ML estimates for materials that may not exist.

* Fe3RhPd (I4mm): ML-r2SCAN log moment slope with log volume 0.36
* VCo₄Be₃ (P4/mmm): ML-r2SCAN log moment slope with log volume 6.25
* Tl₃V₂Cl₉ (P6₃/mmc): ML-r²SCAN+U+rVV10 log moment slope with log volume 0.06
* LaEuNi4Sn2 (P-1): ML-r2SCAN log moment slope with log volume 0.16
* Mn₄FeNiPt₁₂ (Fmmm): ML-r2SCAN log moment slope with log volume 0.47
* Ba3Zr2RuO9 (P1): ML-r2SCAN log moment slope with log volume 0.17
* MnGe₅ (Cmmm): ML-r2SCAN log moment slope with log volume 1.37
* Y₃HfCr₄Cu₃NiAs₈ (R3m): ML-r2SCAN log moment slope with log volume 0.84
* SrGd₃TiNbO₁₀ (R3̄m): ML-r2SCAN log moment slope with log volume 0.03
* Ba₁₂Pa₃Mn₅Tc₂O₃₀ (Pca2₁): ML-r²SCAN+U log moment slope with log volume 0.15
* Tb₂Co₂Ni₂Ge₄B (P1̄): ML-r2SCAN (remark: 4f moments left out) log moment slope with log volume 3.68
* YSc₇Si₄Ni₄ (P222): ML-r2SCAN log moment slope with log volume 1.24
* V₈Al₄CO₃ (P3̄m1): ML-r2SCAN log moment slope with log volume 4.53
* CoCuGe₂ (P4/mmm): ML-r2SCAN log moment slope with log volume 4.19
* CrFeRuAl (F-43m): ML-r2SCAN log moment slope with log volume 2.23
* V5Co4Pt (P4/mmm): ML-r2SCAN log moment slope with log volume 3.09
* La₂Ni₅P₄ (Fmmm): ML-r2SCAN log moment slope with log volume 3.35
* YFe₄Ge (Cmmm): ML-r2SCAN log moment slope with log volume 0.86
* Ca2Ni2Ge2N (C2/m): ML-r2SCAN log moment slope with log volume 3.16
* SrVOF₄ (Fdd2): ML-r²SCAN+U log moment slope with log volume 0.08
* Co₅TeRhS₇ (C2/c): ML-r2SCAN log moment slope with log volume 3.65
* Ba₂NiF₈ (P2₁/c): ML-r²SCAN+U log moment slope with log volume 0.14
* Rb₂Na₂IrO₄ (P2₁/c): ML-r2SCAN log moment slope with log volume 0.06